Surrogate-model predictions

surrogate HSE06 gives the As interstitial [-1] in bixbyite In2O3 a kinetic barrier to long-range diffusion of 1.44 eV. ML-estimated HSE06 predicts that Fe_Si bound to a nearest-neighbour Si vacancy with charge -2 in SiC (4H) has a diffusion barrier of 3.75 eV. ML-predicted HSE06 predicts that Hf(i) [+2] in BAs (zinc-blende) has an activation energy for migration of 2.58 eV. surrogate HSE06 gives mobile interstitial Cu in the +2 charge state in wurtzite ZnO a hopping barrier for long-range diffusion of 0.57 eV. ML-predicted HSE06 gives interstitial Al atoms [+1] in ZrO2 (P21/c) (monoclinic) a rate-limiting migration barrier of 2.53 eV. ML-estimated HSE06 predicts that Cl migration by the vacancy mechanism in BN (P63/mmc) (hexagonal, on N's site, paired with a vacancy of N, charge +3) has a rate-limiting migration barrier of 5.26 eV. ML-estimated r2SCAN gives the +2 state of interstitial Sn in ZrSiO4 (I41/amd) (zircon-type) an activation energy for migration of 0.66 eV. ML-predicted HSE06 gives the N interstitial with charge -1 in bixbyite Y2O3 a diffusion barrier of 1.68 eV.